Estimated by a model fitted to DFT

ML-r²SCAN+rVV10 gives HgIn(01-12) deposited on KTbS₂(10-14) (remark: this method failed a lab check: work of separation) an ideal work of separation of 0.63 J m-2.
ML-r²SCAN+rVV10 predicts that P6422 TaSi2(10-10) on I4/mcm Ta2Ni(101) has an ideal work of separation of 4.97 J m-2.